Approximate values from a learned model for known or invented materials (not calculations).

At the ML-r²SCAN level, tetragonal Mn₁₆Ni₄₇P (space group I4/mmm, no. 139) shows a ΔEf of -0.20 eV per atom.
At the ML-r2SCAN+rVV10 level, monoclinic Ni₄Ga₃Tl (space group Cm, no. 8) shows a ΔEf of -0.19 eV per atom.